Na2VPPt2O10 in P-1, triclinic
functional: ML-r²SCAN shifted to the HSE06 gap
n∞: 2.18

CsRuInH6 in P312, trigonal
functional: ML-r2SCAN meta-GGA
(e31,f²/ε)_max: 0.77 GPa

ZnAl2SiAs4 in I-4
functional: ML-r2SCAN meta-GGA
atomization energy per atom: 3.54 eV per atom

ZrH2 (101) grown on CaTa4O11 (11-20)
functional: ML-r²SCAN+rVV10
interfacial dipole shift: -0.28 eV

GeO2(101) surface in I-42d, tetragonal
functional: ML-r2SCAN meta-GGA
energy of occupied surface states above the valence band maximum: 1.56 eV

ZnNiTiO4 in Imma, orthorhombic
functional: ML-r²SCAN+U
bulk modulus under hydrostatic loading: 184 GPa

Ag6SbAsO6 in R3, rhombohedral
functional: ML-r2SCAN meta-GGA
ΔE(VB1–VB2): 0.517 eV

Mo2WO6 in P-1, triclinic
functional: ML-HSE06 hybrid DFT
αel: 16.5 Å³ per formula unit